Estimates, from a fitted model

ML-estimated band-gap energy [eV]:
PbBi0.2Sb1.8Te4: 0.23
RbHgAsS3: 2.32
Sr3V2(GeO4)3: 2.07
BeSb2Sn: 0.52
Zn1.56Fe1.44TeO6: 2.49
CdSe0.76S0.24: 1.85
CsAl0.6W1.4O6: 4.13
KLaSiS4: 3.86
NaRb2BiS3: 2.10
Ca0.96Sr0.04RuO3: 0.52
Sc2NiGeO6: 3.71
MgTbPO: 2.21
K2PdI6: 1.11
Mn3AsS4I: 2.32
K3Li3Ta2S8: 3.08
Li2CdSn2Se6: 1.94
Sm0.9Nd0.1N: 1.35
Hg6.975Sb0.525P4Cl6: 2.11
SrScCuS2.97Se0.03: 2.18
RbLi3W2H18O17: 4.88
C3.5O10.5H10 [P21]: 5.36
La0.8Er0.2Zn3As3: 0.32
FeAg6As4Se10: 1.05
Ti0.265Er0.75S2 [P-3m1]: 1.14
In2SiPbO0.25Se5.75: 1.86
Zr0.99Fe0.01O2: 5.17
Ag2MoRb2S4: 2.01
CdAgAsSe3: 1.57
Ag2In2Ge0.9Si0.1Se6: 1.57
K2Sb4PbO12: 3.11
MnBi2O4: 2.16
Sr5(Al7O13)2: 6.39